Estimates for ideal, clean interfaces

cubic RhSi (110)/δ-ZnCl2 (010) interface | surrogate r²SCAN+rVV10 (remark: this method failed a lab check: work of separation) | work per unit area to separate the interface into two free surfaces: 0.61 J/m²
fcc Rh (111)/hexagonal VP (10-10) interface | surrogate r²SCAN+rVV10 | work per unit area to separate the interface into two free surfaces: 3.98 J/m²
α-W (110)/tetragonal SrS2 (112) interface | surrogate r²SCAN+rVV10 (remark: this method failed a lab check: work of separation) | work per unit area to separate the interface into two free surfaces: 2.92 J/m²
cubic ZrMo2 (110)/hexagonal Mo2GaC (0001) interface | surrogate r²SCAN+rVV10 | work per unit area to separate the interface into two free surfaces: 4.96 J/m²
Pm-3m PaIr3(100) on Fm-3m Cu(111) | surrogate r²SCAN+rVV10 | work per unit area to separate the interface into two free surfaces: 3.75 J/m²
bcc Ra (110)/cubic BN (110) interface | surrogate r²SCAN+rVV10 (remark: this method failed a lab check: work of separation) | work per unit area to separate the interface into two free surfaces: 1.2 J/m²
cubic Sc3InN (110)/trigonal MgI2 (0001) interface | surrogate r²SCAN+rVV10 (remark: this method failed a lab check: work of separation) | work per unit area to separate the interface into two free surfaces: 0.5 J/m²
Pb (111) bonded to MoO2 (010) (tugarinovite type) | surrogate r²SCAN+rVV10 (remark: this method has passed no lab check, and failed one on pairs that react) | reversible work per unit area to separate the interface into two free surfaces: 0.51 J/m²
hexagonal Mg (10-11)/cubic YH2 (111) interface | surrogate r²SCAN+rVV10 | work per unit area to separate the interface into two free surfaces: 1.18 J/m²
tetragonal Ba2ZrO4 (001)/cubic CoCr2O4 (100) interface | surrogate r²SCAN+rVV10 | work per unit area to separate the interface into two free surfaces: 1.71 J/m²
Rh(111) on TaN-ended Ta2N(−12−11) (ε-Fe2N structure) | surrogate r²SCAN+rVV10 (remark: this method has passed no lab check, and failed one on pairs that react) | reversible work per unit area to separate the interface into two free surfaces: 5.18 J/m²
face-centered cubic Ag (100)/cubic Li2Se (110) interface | surrogate r²SCAN+rVV10 (remark: this method failed a lab check: work of separation) | work per unit area to separate the interface into two free surfaces: 0.78 J/m²
hexagonal Zr5Al3C (0001)/hexagonal Cr2AlC (0001) interface | surrogate r²SCAN+rVV10 | work per unit area to separate the interface into two free surfaces: 4.37 J/m²
L12 Ni3Si (110)/NaTl-type LiGa (111) interface | surrogate r²SCAN+rVV10 | work per unit area to separate the interface into two free surfaces: 2.75 J/m²
cubic YSe (100)/hexagonal MoSe2 (0001) interface | surrogate r²SCAN+rVV10 (remark: this method failed a lab check: work of separation) | work per unit area to separate the interface into two free surfaces: 0.64 J/m²
cubic Sc3InN (100)/fcc Pd (111) interface | surrogate r²SCAN+rVV10 | work per unit area to separate the interface into two free surfaces: 4.31 J/m²
tetragonal Nb5Te4 (110)/hexagonal Ti (0001) interface | surrogate r²SCAN+rVV10 | work per unit area to separate the interface into two free surfaces: 2.36 J/m²
Fd-3m Lu2Ti2O7(100) on Pca21 ZrO2(100) | surrogate r²SCAN+rVV10 | work per unit area to separate the interface into two free surfaces: 2.22 J/m²
hexagonal LiPd (0001)/orthorhombic Cr3C2 (001) interface | surrogate r²SCAN+rVV10 | work per unit area to separate the interface into two free surfaces: 3.33 J/m²
P63/mmc VP(10-10) on P63/mmc Ru(10-10) | surrogate r²SCAN+rVV10 | work per unit area to separate the interface into two free surfaces: 4.24 J/m²
tetragonal SrWO4 (101)/α-GaGeTe (0001) interface | surrogate r²SCAN+rVV10 | work per unit area to separate the interface into two free surfaces: 0.3 J/m²
R-3m NiCl2(0001) on I4/mmm SnF4(001) | surrogate r²SCAN+rVV10 | work per unit area to separate the interface into two free surfaces: 0.14 J/m²
cubic V3Sb (111)/trigonal IrGe4 (0001) interface | surrogate r²SCAN+rVV10 | work per unit area to separate the interface into two free surfaces: 3.77 J/m²
P21/c SrNb2O6(010) on P4/nmm BiOF(001) | surrogate r²SCAN+rVV10 | work per unit area to separate the interface into two free surfaces: 0.94 J/m²
orthorhombic Co2Si (001)/orthorhombic ScAlO3 (100) interface | surrogate r²SCAN+rVV10 (remark: this method failed a lab check: work of separation) | work per unit area to separate the interface into two free surfaces: 1.74 J/m²
orthorhombic Ag3Sn (021)/rhombohedral KLaS2 (10-14) interface | surrogate r²SCAN+rVV10 (remark: this method failed a lab check: work of separation) | work per unit area to separate the interface into two free surfaces: 0.64 J/m²
hexagonal Ru (10-10)/orthorhombic GeF2 (011) interface | surrogate r²SCAN+rVV10 (remark: this method failed a lab check: work of separation) | work per unit area to separate the interface into two free surfaces: 1.42 J/m²
hexagonal ZnO (10-10)/cubic RbCl (100) interface | surrogate r²SCAN+rVV10 | work per unit area to separate the interface into two free surfaces: 0.45 J/m²
tetragonal K2PdCl4 (100)/orthorhombic AgCuS (100) interface | surrogate r²SCAN+rVV10 | work per unit area to separate the interface into two free surfaces: 0.26 J/m²
cubic SrMg (100)/hexagonal NbSe2 (0001) interface | surrogate r²SCAN+rVV10 | work per unit area to separate the interface into two free surfaces: 2.07 J/m²
orthorhombic PtGe2 (110)/tetragonal AuI (001) interface | surrogate r²SCAN+rVV10 (remark: this method failed a lab check: work of separation) | work per unit area to separate the interface into two free surfaces: 0.27 J/m²
hexagonal YCu5 (10-10)/fcc Pt (111) interface | surrogate r²SCAN+rVV10 | work per unit area to separate the interface into two free surfaces: 4.52 J/m²